Every entry in this file is a machine-learned estimate of what the listed functional would return, not a calculated or measured result. Some random noise has been added.

The surrogate HSE06 hybrid DFT functional places the binding energy of the complex (neutral defects, positive means attraction) for a scandium interstitial defect complexed with a tungsten interstitial defect in hafnon (hafnium silicate) at about 0.36 eV.
System: the V_O–F_O pair in HfSiO₄ (I4₁/amd); functional: surrogate HSE06 hybrid DFT; binding energy of the complex (> 0 is attractive) for neutral defects: 0.9 eV.
Based on surrogate HSE06 hybrid DFT, the pairing energy (neutral defects, energy released on pairing) for an interstitial aluminum atom neighboring an interstitial fluorine atom (Al_i–F_i) in zinc-blende ZnTe is estimated at about 2.73 eV.
The surrogate HSE06 hybrid DFT pairing energy for neutral defects (> 0 is attractive) for $\mathrm{Ag_{Si}}$-$\mathrm{Br_{N}}$ in β-Si$_{3}$N$_{4}$ (P6$_{3}$/m) is 7.28 eV.
Entry for a rhenium substitutional on gallium neighboring a fluorine interstitial defect in GaN: surrogate HSE06 hybrid DFT binding energy (positive if they attract) (between neutral defects) = 2.6 eV.
Within surrogate HSE06 hybrid DFT, the binding energy of the complex (neutral pair from neutral constituents, positive = bound) for the hydrogen-antimony pair (H_O–Sb_O) in zinc oxide ZnO comes to 0.35 eV.
In the case of the (Mn_In–Mg_In) defect complex in bixbyite In2O3, the binding energy (positive if they attract) (between neutral defects) from surrogate HSE06 hybrid DFT is 0.9 eV.
Method: surrogate HSE06 hybrid DFT; property: binding energy of the complex for neutral pair from neutral constituents (positive = bound); structure: the N_i–Ru_Y center in cubic Y2O3 (Ia-3, #206); value: 2.1 eV.
The binding energy E_b (positive means attraction) for neutral defects for Au on C's site next to interstitial Cl in C (Fd-3m), according to surrogate HSE06 hybrid DFT, is about 2.70 eV.
The short answer is that the surrogate HSE06 hybrid DFT pair binding energy (> 0 is attractive) for neutral defects for Sb on O's site next to interstitial F in Cu2O (Pn-3m) is about 0.5 eV.
Surrogate HSE06 hybrid DFT predicts the complex binding energy (positive if bound) for neutral defects for Sb_O–Zr_i in monoclinic zirconium dioxide (P21/c) to be 2.6 eV.
